Rough figures, taken from calculations and perturbed at random

## Ge-I, Ge vacancy next to a vacant Ge site
approximate HSE06 results
transition level for -2/-3 relative to the VBM: 0.91 eV

## wurtzite AlN, nearest-neighbour configuration of substitutional B on the Al site and Ca at a site normally held by Al
approximate HSE06 results
location of ε(0/-1) above the valence band edge: 1.23 eV

## α-quartz SiO2, zirconium in place of one silicon atom next to interstitial copper
approximate HSE06 results
remark: the host may rearrange around Zr_Si–Cu_i(-1)
+1/-1 thermodynamic level (from VBM): 5.72 eV

## monoclinic ZrO2, single Ti atom replacing Zr as a nearest neighbour of one Ca atom in place of a host Zr atom
approximate HSE06 results
remark: the host may rearrange around Ca_Zr–Ti_Zr(+1); a lower state of Ca_Zr–Ti_Zr(+1) may be missing; the host may rearrange around Ca_Zr–Ti_Zr(0)
+1/0 thermodynamic level (from VBM): 0.5 eV

## cubic diamond (C), empty C lattice site as a nearest neighbour of an empty C lattice site
approximate HSE06 results
transition level above valence band (+2/+1): 0.1 eV

## Hf0.5Zr0.5O2 in hafnia's polar orthorhombic form, with Hf and Zr in alternate (001) planes, Si_Hf-Ta_Hf complex
approximate HSE06 results
transition level above valence band (+1/-1): 4.68 eV

## bixbyite Y2O3, Ge in place of one Y atom
approximate HSE06 results
remark: some electrons of Ge_Y(-2) may be the host's own; some electrons of Ge_Y(-3) may be the host's own
transition level above valence band (-2/-3): 4.54 eV